Surrogate-model predictions

crystal; method; remark; work of separation [J m⁻²]
R-3c IrF₃(0001)/R-3c CaCO₃(0001) interface; ML-predicted r2SCAN+rVV10; -; 0.88
Im-3m Mo(110)/I4₁/amd ScPO₄(110) interface; ML-predicted r2SCAN+rVV10; this method failed a lab check: work of separation; 1.4
Cmcm YGe(010)/P6₃/mmc Os(0001) interface; ML-predicted r2SCAN+rVV10; -; 3.64
Fm-3m Ir(110)/I4/mmm Y₂BiO₂(103) interface; ML-predicted r2SCAN+rVV10; -; 2.67
Cmce Ba₅Sb₄(100)/Pnma BaCl₂(100) interface; ML-predicted r2SCAN+rVV10; -; 0.79
Pm-3m ZrRu(110)/P-6m2 ZrTe(10-10) interface; ML-predicted r2SCAN+rVV10; -; 1.84
P6₃/mmc PtSn(10-10)/P4/mmm MnPt(110) interface; ML-predicted r2SCAN+rVV10; -; 2.38
P-3m1 Ni₂In₃(0001)/I4/m Ti₅Te₄(100) interface; ML-predicted r2SCAN+rVV10; -; 1.05
Pnnm Zr₂Se(100)/P-3m1 Ac₂O₃(01-11) interface; ML-predicted r2SCAN+rVV10; this method failed a lab check: work of separation; 0.99
I4/mcm CuAl₂(110)/I4/mmm La₂BiO₂(101) interface; ML-predicted r2SCAN+rVV10; -; 1.37
P63/mmc Er(10-10) on Immm Rb2PtS2(001); ML-predicted r2SCAN+rVV10; this method failed a lab check: work of separation; 0.6
I4₁/amd MoB(001)/Cmcm CrB(111) interface; ML-predicted r2SCAN+rVV10; -; 4.79
C2/m CuAl(11-2)/Pm-3m CsBr(110) interface; ML-predicted r2SCAN+rVV10; this method failed a lab check: work of separation; 0.57
Pm-3m ScRh₃(111)/P6₂22 NbGe₂(0001) interface; ML-predicted r2SCAN+rVV10; -; 4.47
P4/nmm ZrS(001) on P6/mmm YCo5(0001); ML-predicted r2SCAN+rVV10; -; 2.04
Au(111) on BN(110) (zinc blende structure); ML-predicted r2SCAN+rVV10; this method failed its lab check; 0.73
P6/mmm YSi₂(10-11)/Pm-3m CoAl(110) interface; ML-predicted r2SCAN+rVV10; -; 2.86
Pm-3m Ni₃Ge(100)/Fd-3m LuRh₂(110) interface; ML-predicted r2SCAN+rVV10; -; 4.31
P4/mmm CuAu(101)/Fm-3m NaBr(100) interface; ML-predicted r2SCAN+rVV10; this method failed a lab check: work of separation; 0.47
I41md TaAs(001) on R-3m BaSiF6(10-10); ML-predicted r2SCAN+rVV10; this method failed a lab check: work of separation; 0.03
Pnma Ir₂Si(001)/I4/mcm Zr₂Ni(211) interface; ML-predicted r2SCAN+rVV10; -; 4.99
Fm-3m Ni(100) on Fm-3m PbSe(100); ML-predicted r2SCAN+rVV10; this method failed a lab check: work of separation; 1.97
Zr(0001) on OsB2(110) (ruthenium diboride structure); ML-predicted r2SCAN+rVV10; this method has passed no lab check, and failed one on pairs that react; 5.07
P6₄22 TaSi₂(0001)/P6₃/mmc Ti₃AlC₂(0001) interface; ML-predicted r2SCAN+rVV10; -; 4.78
Fm-3m Th(100)/I4/mmm Ca₄P₂O(001) interface; ML-predicted r2SCAN+rVV10; this method failed a lab check: work of separation; 1.04
Pm-3m NbO(110)/P6₃/mmc Ti₂InN(0001) interface; ML-predicted r2SCAN+rVV10; -; 2.39
P-3m1 SrMg2As2(10-11) on R-3m KNdTe2(10-11); ML-predicted r2SCAN+rVV10; -; 0.54
LiGaO₂(010)/Be(0001) interface; ML-predicted r2SCAN+rVV10; this method failed a lab check: a work of adhesion's change between two substrates; 1.61
P2₁2₁2₁ ZnO₂H₂(001)/Cmmm CdUO₄(010) interface; ML-predicted r2SCAN+rVV10; -; 0.73
Pm-3m YPd₃(111)/P-6m2 MoC(10-10) interface; ML-predicted r2SCAN+rVV10; -; 3.6
B-terminated AlB₂(0001)/W(110) interface; ML-predicted r2SCAN+rVV10; this method has passed no lab check, and failed one on pairs that react; 5.14
Pbcn Mo2C(010) on Fm-3m PtSn2(111); ML-predicted r2SCAN+rVV10; -; 2.42